Surrogate-model predictions for known or invented materials

With ML-DFT-r2SCAN, we obtain for a-(SiO$_2$)$_{0.82}$(TiO$_2$)$_{0.18}$ (remark: a learned potential made the glass) a formation energy per atom of -2.94 eV per atom.
With ML-DFT-r2SCAN, we obtain for amorphous Si43Sc41Al16 oxide (remark: a learned potential made the glass) a formation energy per atom of -3.25 eV per atom.
Calculations on a-(La$_2$O$_3$)$_{0.53}$(Al$_2$O$_3$)$_{0.209}$(SiO$_2$)$_{0.261}$ with ML-DFT-r2SCAN (remark: a learned potential made the glass) yield a formation energy per atom of -3.46 eV per atom.
Calculations on amorphous As37Sb13S31Se19 with ML-r2SCAN+D3 (remark: a learned potential made the glass) yield a formation energy per atom of -0.07 eV per atom.